Estimated by a model fitted to DFT

Calculations on $\mathrm{Sn_{Si}}$-$\mathrm{v_{Si}}$ in 4H-SiC with ML-predicted HSE yield a binding energy (positive if they attract) (Sn_Si(0) + v_Si(0) + h⁺ → Sn_Si–v_Si(+1)) of 0.19 eV.
Calculations on $\mathrm{B_{Hf}}$-$\mathrm{v_{O}}$ in m-HfO$_2$ with ML-predicted HSE yield a binding energy (positive if they attract) (B_Hf(-2) + v_O(-1) → B_Hf–v_O(-3)) of 0.91 eV.